Estimated by a model fitted to DFT

FeSn(20-21)/Ti2AlN(0001) interface | surrogate r2SCAN+rVV10 | interfacial work of separation: 3.61 J/m2
Ta2C(0001)/rhombohedral MoS2(0001) interface | surrogate r2SCAN+rVV10 (remark: this method failed a lab check: work of separation) | interfacial work of separation: 2.27 J/m2